Estimates, from a fitted model

compound | ML-estimated bulk modulus [GPa]
RuZnLa2O6 (P2_1/c): 158
Pd3AlB2: 195
Fe3S8V2: 49.7
Cd2AgBrO5 (Pnma): 59
NbCoPt: 252
Fe2Ag: 122
CoZr3Si3P2O18: 119
Zr2V3Cr: 138